Values estimated by a neural network for known or invented materials.

[ML-r²SCAN] Sc4Cu2OsPt3Au10(132) surface (space group Imm2): adsorption energy E_ads of O at the r2SCAN level = -0.8 eV
[ML-r²SCAN] Bi3FeS6 (space group Cmc21), (130) surface: adsorption energy E_ads of H at the r2SCAN level = 0.1 eV
[ML-RPBE] SrCu2P2(105) surface (space group I4/mmm): RPBE adsorption energy of O = -0.4 eV
[ML-r²SCAN] K2AgBiCl6(110) surface (space group Fm-3m): adsorption energy E_ads of F at the r2SCAN level = 0.6 eV
[ML-RPBE] Ti10VSb5(101) surface (space group I422): RPBE adsorption energy of O = -3.0 eV
[ML-r²SCAN] Cs2Pd2Sr(10-14) surface (space group R-3m): r²SCAN adsorption energy of CO = -1.3 eV
[ML-RPBE] Zr5TiO12 (space group Pc), (010) surface: RPBE adsorption energy of CH3 = 1.2 eV
[ML-RPBE] Co2TcMn(10-2) surface (space group Pm): RPBE adsorption energy of H = -0.6 eV
[ML-RPBE] NaTc(110) surface (space group Pm-3m): RPBE adsorption energy of C = 2.5 eV
[an ML model of the study of adsorption in HSE06+D4 (starting from r2SCAN+rVV10's structures)] Hg2Y2S(01-15) surface (space group R-3m): ΔE_ads(CO) at the HSE06-D4 level = -1.0 eV
[an ML model of the study of adsorption in HSE06+D4 (starting from r2SCAN+rVV10's structures)] Sn3S4 (space group C2/m), (001) surface: ΔE_ads(HCOO) at the HSE06-D4 level = -0.4 eV
[an ML model of the study of adsorption in HSE06+D4 (starting from r2SCAN's structures)] LuSc2P3(02-21) surface (space group P-3m1): ΔE_ads(OH) at the HSE06-D4 level = -0.6 eV
[ML-RPBE] Er3Fe3Cu3Sn5 (space group Cmc21), (010) surface: RPBE adsorption energy of S = -2.1 eV
[ML-RPBE] Zr16GaCo6Au (space group C222), (010) surface: RPBE adsorption energy of C = 0.9 eV
[an ML model of the study of adsorption in HSE06+D4 (starting from r2SCAN's structures)] CdZn2S3(010) surface (space group Cc): ΔE_ads(OH) at the HSE06-D4 level = 1.5 eV
[an ML model of the study of adsorption in HSE06+D4 (starting from r2SCAN's structures)] Cu2ZnSi2S5(010) surface (space group Cm): E_ads(S) from HSE06+D4 = -0.2 eV
[ML-RPBE] LaYCu10(011) surface (space group Pmmm): RPBE adsorption energy of H = -0.5 eV
[ML-RPBE] Co3Al4 (space group R-3m), (0001) surface: RPBE adsorption energy of C = 2.7 eV
[an ML model of the study of adsorption in HSE06 (starting from r2SCAN's structures)] Fe2As4O13 (space group P21/c), (100) surface: O adsorption energy (HSE06) = 3.9 eV
[ML-RPBE] W5Re2C7(100) surface (space group C2): RPBE adsorption energy of H = -0.8 eV
[an ML model of the study of adsorption in HSE06+D4 (starting from r2SCAN's structures)] NiZn15(11-22) surface (space group P-6m2): E_ads(O) from HSE06+D4 = 0.4 eV
[ML-RPBE] Ti3V9P4(110) surface (space group Pmm2): RPBE adsorption energy of H = -1.1 eV
[an ML model of the study of adsorption in HSE06 (starting from r2SCAN+rVV10's structures)] LiIn5S8 (space group F-43m), (111) surface: O adsorption energy (HSE06) = 2.3 eV
[ML-RPBE] LaRh3Sb2(100) surface (space group Pnma): RPBE adsorption energy of O = -0.4 eV